According to ML-DFT (r2SCAN), CaCu6Sn6 (space group Immm) has a daylight through a 10 nm film of 15.4 %.
At the ML-DFT (r2SCAN) level, La3Rh8Ti (space group R3m) shows a daylight through a 10 nm film of 19.6 %.
According to ML-DFT (r2SCAN), Sc2PdAl (space group Pmma) has a daylight through a 10 nm film of 27.7 %.
According to ML-DFT (r2SCAN), Sr2Ru2S (space group C2/c) has a daylight through a 10 nm film of 29.3 %.
According to ML-DFT (r2SCAN), Tb5GeTe5 (space group C2/m) has a daylight through a 10 nm film of 50.1 %.
At the ML-DFT (r2SCAN) level, Hf3CSb (space group Cmcm) shows a daylight through a 10 nm film of 30.5 %.
At the ML-DFT (r2SCAN) level, Mg6InCo5Ru3Pt3 (space group Cm) shows a daylight through a 10 nm film of 20.4 %.
At the ML-DFT (r2SCAN) level, MnCo4Zn (space group F-43m) shows a daylight through a 10 nm film of 24.6 %.
At the ML-DFT (r2SCAN) level, ScFeSn4 (space group F-43m) shows a daylight through a 10 nm film of 15.5 %.
According to ML-r2SCAN+U, CaYMn2O5 (space group P4/mmm) has a daylight through a 10 nm film of 97 %.
At the ML-DFT (r2SCAN) level, BaCu2Ag (space group P21/m) shows a daylight through a 10 nm film of 41.5 %.
According to ML-DFT (r2SCAN), MnFeAl3 (space group Cmcm) has a daylight through a 10 nm film of 20.9 %.
According to ML-DFT (r2SCAN), La3Ni2Pt2Si4 (space group Immm) has a daylight through a 10 nm film of 39.3 %.
According to ML-DFT (r2SCAN), Ag3Rh2PdMn3 (space group P-62m) has a daylight through a 10 nm film of 23.7 %.
According to ML-DFT (r2SCAN), La2Al2In (space group P-3m1) has a daylight through a 10 nm film of 20.8 %.
At the ML-DFT (r2SCAN) level, SrRhPtGa2 (space group P4/nmm) shows a daylight through a 10 nm film of 27.1 %.
According to ML-DFT (r2SCAN), Zr5Ge2Si2 (space group Cmce) has a daylight through a 10 nm film of 27.3 %.
According to ML-DFT (r2SCAN), TaAlInRh3 (space group Pmm2) has a daylight through a 10 nm film of 22.2 %.
According to ML-DFT (r2SCAN), Al2Zn8Ga6Pd9Pt3 (space group Cmm2) has a daylight through a 10 nm film of 32.8 %.
According to ML-DFT (r2SCAN), VAgAu2 (space group P4/mmm) has a daylight through a 10 nm film of 21.3 %.
At the ML-DFT (r2SCAN) level, Mo2Co2Si2N (space group C2/m) shows a daylight through a 10 nm film of 19.7 %.
At the ML-DFT (r2SCAN) level, Sm7Rh3 (space group P63mc) shows a daylight through a 10 nm film of 23.4 %.
According to ML-DFT (r2SCAN), W2Ge5Pt5 (space group C2/m) has a daylight through a 10 nm film of 18.0 %.
At the ML-DFT (r2SCAN) level, La6YP2Pd4Rh2 (space group P2/m) shows a daylight through a 10 nm film of 29.5 %.